Surrogate-model predictions for real and hypothetical materials (not first-principles results):

tetragonal Ac4BaP4S (I4/m); ML-r2SCAN meta-GGA; estimated band gap 0.57 eV
(011)-oriented triclinic AgBiP2S6 surface (P-1), from the bulk band edges; ML-HSE06 hybrid DFT; ionization energy 6.35 eV